1. orthorhombic Sc₄LuSe₃ in #65: ML-r²SCAN G 41.3 GPa
2. AlGaAs₂ (001) covered by YSe: ML-r²SCAN with HSE06 band edges (remark: this method failed a lab check) electron injection barrier 1.08 eV
3. monoclinic AgBeGaSe₃ in #8, temperature: 300 K: ML-r²SCAN isotopically pure lattice thermal conductivity 3.12 W/m·K
4. ErLa3Fe4O12 in R-3, at 300 K: ML-r²SCAN+U isotopically pure lattice thermal conductivity 2.68 W/m·K
5. CaMn2SbP in I4mm: ML-r²SCANh predicted E_gap 0.79 eV
6. monolayer SnS2 on In(001): ML-r²SCAN+rVV10 with HSE06 band edges (remark: this method failed a lab check) electron injection barrier 0.20 eV
7. orthorhombic Np₂ClF₆ in #71: ML-r²SCAN predicted E_gap 0.00 eV
8. a-FeNiHfB (atomic ratio Fe:Ni:Hf:B = 48:34:8:10): ML-r²SCAN (remark: a learned potential made the glass) mass density 8.91 g/cm^3
9. orthorhombic Ti₃SnO₈ in #71, Au atom occupying a Sn lattice site (Au_Sn): an ML model of the study of a defect (r²SCAN, against HSE06's band edges) (remark: further charges may be stable) defect formation energy at mid-gap under the most favorable growth conditions 2.31 eV
10. monoclinic Ag₂Au₈Al₃ in #12: ML-r²SCAN plasma frequency ω_p 6.01 eV
11. V (110) on a scheelite-structured SrMoO₄ (001) substrate: ML-r²SCAN+rVV10 with HSE06 band edges electron injection barrier 0.68 eV
12. tetragonal Ni₃IrZn₄ in #123: ML-r²SCAN plasma frequency ω_p 5.07 eV
13. non-crystalline GaSe (atomic ratio Ga:Se = 32:68): ML-r²SCAN+D3 (remark: a learned potential made the glass) form. energy -0.44 eV/atom
14. rhombohedral CaBiTi(PO₄)₃ in #161: ML-r²SCAN+U G 40.7 GPa
15. cubic Sc₅Bi₁₄Se₂₄ in #215: ML-DFT-LDA E_form -0.65 eV/atom
16. tetragonal CrPd₁₂Sb₃ in #123: ML-r²SCAN predicted E_gap 0.00 eV
17. monoclinic Sr₂NpPuN₄ in #10, neutral N vacancy (V_N), N-rich limit: ML-r²SCAN formation energy E_f 2.67 eV
18. orthorhombic HfFe₄Ga₅(100) in #65: ML-r²SCAN vacuum work function 4.47 eV
19. monoclinic Zn₄Cd₃Hg₂Se₆S₃ in #9, Zn vacancy (V_Zn): ML-DD-RSH-CAM (remark: further charges may be stable) (1+/0) thermodynamic transition level above the valence band edge 0.53 eV
20. BL BaB₂Se₆: ML-r²SCAN+rVV10 (remark: this method failed a lab check) ideal work of separation 0.351 J/m2
21. cubic ordered Mg₀.₂₅Zn₀.₇₅Se in #215, Al atom occupying a Zn lattice site (Al_Zn): ML-HSE (remark: further charges may be stable) (1+/0) thermodynamic transition level above the valence band edge 2.65 eV
22. non-crystalline GeSiS (atomic ratio Ge:Si:S = 22:12:66): ML-r²SCAN+D3 (remark: a learned potential made the glass) form. energy -0.40 eV/atom
23. monoclinic C₆H₄N₂Se in #14, Re atom occupying a H lattice site (Re_H): an ML model of the study of a defect (r²SCAN, against HSE06's band edges) (remark: further charges may be stable) defect formation energy at mid-gap under the most favorable growth conditions 5.24 eV
24. amorphous Bi74Al26 oxynitride with 39% N: ML-r²SCAN+rVV10 (remark: a learned potential made the glass) energy of formation from the elements -1.28 eV/atom